Estimates for ideal, clean interfaces

{"formula": "TiB2(10-11) (P6/mmm) on top of Ti5Si3(10-10) (P63/mcm)", "xc": "ML-r2SCAN+rVV10", "ideal work of separation [J m-2]": 4.37}
{"formula": "YPt3(111) (Pm-3m) on top of Sn(100) (I41/amd)", "xc": "ML-r2SCAN+rVV10", "ideal work of separation [J m-2]": 2.37}